Estimated by a model fitted to DFT

When InP (100) on a CaHCl (001) substrate is calculated with ML-r2SCAN+rVV10, the separation work is 0.2 J m-2.
We ran ML-r2SCAN+rVV10 on PtSi (100) on a K3OI (100) substrate (remark: this method failed a lab check: work of separation) and found that its separation work is 2.2 J m-2.